Machine-learning estimates for known or invented materials (not first-principles results)

At the ML-r²SCAN on a learned potential's paths level, sulfur vacancy migration in AuV$_4$C$_2$S (P$\bar{6}$m2) (path: the easiest) shows a migration energy of 2.61 eV.
At the ML-r²SCAN+rVV10 with HSE06 band edges level, BeO(11$\bar{2}$0) [P6$_3$mc]/InGaN$_2$(010) [Pmc2$_1$] [wurtzite (10-10)], fit 2 shows a ΔE$_v$ (BeO relative to InGaN$_2$) of -2.60 eV.
At the ML-r2SCAN level, LuSr$_2$PO$_6$ (P2$_1$/c) (at T = 300 K) shows a phonon thermal conductivity of the isotopically pure crystal of 3.10 W/(m·K).
At the ML-r2SCAN level, $\mathrm{V_{Si}}$[0] in Ga$_2$LuSiO$_7$ (Pca2$_1$) (Si-rich) shows an E$_f$ of 12.75 eV.
At the ML-r²SCAN+rVV10 level, a-Hf$_{0.6}$Si$_{0.4}$O$_x$ (remark: a learned potential made the glass) shows a density of 6.41 g/cm³.
According to ML-r²SCAN+rVV10 with HSE06 band edges, $\mathrm{Br_{i}}$ in Rb$_2$SeBr$_6$ (Pban) (remark: further charges may be stable) has a charge-state transition level (1+/0) referenced to the VBM of 1.48 eV.
At the ML model of a dielectric-dependent hybrid + SOC level, Ba0.5Sr0.5TiO3/La0.5Bi0.5ScO3 on AgTaO3(001) (remark: this method failed a lab check) shows a ΔE$_v$ (Ba$_{0.5}$Sr$_{0.5}$TiO$_3$ relative to La$_{0.5}$Bi$_{0.5}$ScO$_3$) of -0.71 eV.
According to ML-r2SCAN, a neutral Ba vacancy in Ba2RhO4 (I41/acd) (Ba-rich) has an E$_f$ of 7.16 eV.
According to ML-HSE06, $\mathrm{Se_{i}}$ in Ga$_2$BaSe$_4$ (Cccm) (remark: further charges may be stable) has a charge-state transition level (0/1-) referenced to the VBM of 2.28 eV.
At the ML-r²SCAN+rVV10 on a learned potential's paths level, migration of the copper interstitial in ScCuBaTe$_2$O (Cmcm) (ion charge: 1, path: the easiest) shows a migration energy of 0.28 eV.
According to ML-HSE06, Sm$_4$Li$_3$K$_3$O$_9$ (P2/m) has an electronic contribution to the dielectric constant of 3.31.
According to ML-r²SCAN+rVV10, MoC(10$\bar{1}$1) [P$\bar{6}$m2] with a W(111) [Im$\bar{3}$m] overlayer (remark: this method failed a lab check) has an interface separation energy of 5.66 J m⁻².